Estimates, from a fitted model

For each compound: ML-estimated volume per atom [Å³]; ML-estimated total thermal conductivity [W/(m K)]; ML-estimated melting point [kelvin]; ML-estimated Knoop hardness [gigapascals]; ML-estimated energy of formation [eV atom⁻¹]
Fe$_{4}$Ba$_{4}$PClO$_{11}$, 15.38 2.47 1700 5.4 -2.54
Cmc2$_{1}$ ZnCa$_{2}$SbP, 25.1 1.61 1400 4.2 -0.97
YKCH2O5, 11.74 1.45 1100 2.6 -2.19
Pd$_{4}$Mg$_{2}$K, 18.78 44.5 1200 3.5 -0.42
GeH$_{4}$S$_{2}$O$_{10}$, 10.38 1.73 600 2.4 -1.42
AlH$_{5}$Zr$_{6}$V$_{2}$O$_{6}$, 11.00 3.72 1800 9 -1.92
Nd$_{7}$Te$_{2}$Nb$_{2}$, 29.1 1.63 1500 2.3 -0.62
MoMg$_{2}$ZnN$_{4}$, 12.66 9.4 1800 9 -0.74
SnSeTe, 28.9 1.59 870 1.0 -0.30
LiMnRb2Pr3O7, 15.63 1.33 1600 5.1 -2.84
I$\bar{4}$3d Co$_{3}$Ca$_{3}$Sb$_{4}$, 22.2 2.08 1400 4.3 -0.61
Ir$_{5}$Y$_{2}$O$_{13}$, 11.82 8.2 1800 11 -1.63
I$\bar{4}$2m AlZn$_{2}$AgSe$_{4}$, 23.3 1.49 1400 2.2 -0.78
CdSmRbSe$_{3}$, 30.3 0.99 1400 1.4 -1.53
CaCo1.9Si2Rh0.1, 15.21 36.9 1600 8.0 -0.59
TeP$_{2}$H$_{6}$C$_{4}$Cl$_{4}$, 16.87 1.89 400 1.3 -0.16
ZnH$_{12}$SeO$_{10}$, 9.42 1.08 480 0.8 -1.05
P6$_{3}$/mmc HoPAu, 19.69 2.32 1800 4.1 -1.05
Pt$_{2}$InLa, 21.8 20.2 1800 4.1 -0.89
Sb$_{0.95}$As$_{0.05}$, 29.9 11.8 780 0.8 -0.03
AuSe$_{2}$Br, 25.7 0.99 630 0.9 -0.10
Cd$_{3}$Tl$_{2}$Sb$_{2}$Br$_{4}$, 31.6 0.499 710 0.8 -0.62
SmKCO$_{4}$, 14.26 1.86 1500 3.7 -2.68
SiH$_{6}$C$_{2}$FCl$_{3}$O, 15.16 1.38 270 1.0 -0.89
Rb$_{3}$SePO$_{3}$, 22.9 0.80 1000 1.3 -2.16
ZnTlSeClO$_{4}$, 17.86 1.04 830 1.9 -1.14
Cu$_{2}$Hf$_{3}$K$_{10}$F$_{26}$, 15.59 1.62 1100 2.2 -3.30
C2/m LiScS$_{2}$O$_{8}$, 12.33 3.33 1100 4.7 -2.26
La$_{2}$CIN$_{3}$, 20.7 3.02 1500 3.8 -1.38
Yb2O2TiN2, 12.30 5.4 2300 12 -2.65
Na4ErAgBi16S28, 24.7 0.63 1100 1.2 -0.55
Zn$_{3}$SiS$_{5}$, 20.0 2.70 1500 3.7 -0.98